Machine-learning estimates, not calculations

## wurtzite GaN, interstitial Be next to interstitial Ga
estimated HSE06 results
binding energy of the +5 complex: -2.05 eV

## Ga2O3 (C2/m), Nb_Ga–V_Ga pair [-1], β-phase
ML-r2SCAN results
migration energy: 2.64 eV